Approximate values from a learned model for real and hypothetical materials (not calculations).

Calculations on La1 Pd1 Ru1 Si2 in I-4m2 with ML-r²SCAN yield a plasma frequency of 3.9 eV.
With ML-r²SCAN, we obtain for Mo7N24 in Im-3m a plasma frequency of 1.8 eV.
With ML-r²SCAN, we obtain for Co2 Cu1 Hf1 in P4/mmm a plasma frequency of 3.3 eV.
Calculations on Al2 Ge2 La1 in Pnma with ML-r²SCAN yield a plasma frequency of 3.2 eV.
Calculations on Ge1 O8 Pb3 in Immm with ML-r²SCAN yield a plasma frequency of 0.8 eV.
With ML-r²SCAN+U+rVV10, we obtain for Cl6 Co1 Li2 in Fm-3m a plasma frequency of 1.9 eV.
With ML-r²SCAN, we obtain for Au5 Pd1 Zr6 in C2/m a plasma frequency of 3.8 eV.
With ML-r²SCAN, we obtain for Ir7 Mg2 Sc2 Ti3 in R-3m a plasma frequency of 3.8 eV.